Machine-learning estimates for real and hypothetical materials (not simulated directly).

formula & space group & system & theory & ΔE_ads(CO) at the HSE06-D4 level [eV] \\
\hline
W3BeB3 & Cmc21 & (010) surface & an ML model of the study of adsorption in HSE06+D4 (starting from r2SCAN+rVV10's structures) & -2.24 \\